Compound	Symmetry	Functional	Direct absorption at 589 nm [per μm]
Rb$_{7}$NbZn$_{2}$Cu$_{2}$F$_{19}$	C2, monoclinic	ML-r²SCAN shifted to the HSE06 gap	0.1
Li$_{4}$Fe$_{2}$O$_{5}$	P2$_{1}$/c, monoclinic	ML-r²SCAN+U shifted to the HSE06 gap	0.0
CaTi$_{5}$FeSi$_{2}$O$_{15}$	P-1, triclinic	ML-r²SCAN+U shifted to the HSE06 gap	2.4
Sr48Sb16As7PN8	P-3m1	ML-r²SCAN+rVV10 shifted to the HSE06 gap	12.3
pyrochlore Ca$_{2}$Sb$_{2}$O$_{7}$	-	ML-r²SCAN shifted to the HSE06 gap	0.0
BiZn$_{2}$VO$_{6}$	P-1, triclinic	ML-r²SCAN shifted to the HSE06 gap	0.0
Rb$_{4}$Ga$_{2}$S$_{5}$	P-1, triclinic	ML-r²SCAN+rVV10 shifted to the HSE06 gap	0.0
C$_{7}$B$_{19}$ClN$_{2}$	P2$_{1}$, monoclinic	ML-r²SCAN+rVV10 shifted to the HSE06 gap	0.1
Be2AlO2N	P-3m1	ML-r²SCAN shifted to the HSE06 gap + SOC	0.0
N$_{44}$H$_{26}$	P-1, triclinic	ML-r²SCAN+rVV10 shifted to the HSE06 gap	0.0
CeThO$_{4}$	C2/m, monoclinic	ML-r²SCAN shifted to the HSE06 gap	0.0
ZrCu$_{2}$O$_{4}$	I4$_{1}$/a, tetragonal	ML-r²SCAN shifted to the HSE06 gap	0.0
Nb12WO33	C2	ML-r²SCAN shifted to the HSE06 gap	0.0
Ba$_{5}$Ta$_{2}$O$_{10}$	Cmc2$_{1}$, orthorhombic	ML-r²SCAN shifted to the HSE06 gap	0.0
CoSn3(PO4)4	Pm	ML-r²SCAN+U shifted to the HSE06 gap	0.1
BiInTe$_{3}$	Pnma, orthorhombic	ML-r²SCAN+rVV10 shifted to the HSE06 gap	30.7